A fitted model's guesses for real and hypothetical materials (not calculations).

rhombohedral Ba3 O6 Rb1 Sb1 [R-3c] was studied in ML-r²SCAN, where its predicted direct band gap equals 3.52 eV. Within ML-r2SCAN+U, orthorhombic O6 Sc2 W1 [Pbcn] is found to have a predicted direct band gap of 3.72 eV.